Machine-learning estimates, not calculations

Task: estimate the ML-HSE06 hybrid DFT result for an As atom occupying a Si lattice site complexed with a Ni atom occupying a C lattice site in 4H-SiC (remark: shallow levels aren't counted).
Answer: transition level below conduction band (0/-1) 0.94 eV